ML estimates (not simulated directly):

When a-Ge$_{0.55}$Ga$_{0.23}$Si$_{0.13}$Zr$_{0.09}$O$_{1.885}$ is calculated with ML-r²SCAN+rVV10 (remark: a learned potential made the glass), the E$_{form}$ is -2.07 eV/atom.
We ran ML-r2SCAN meta-GGA on Fe$_{0.4}$Co$_{0.3}$Zr$_{0.3}$ metallic glass (remark: a learned potential made the glass) and found that its E$_{form}$ is -0.02 eV/atom.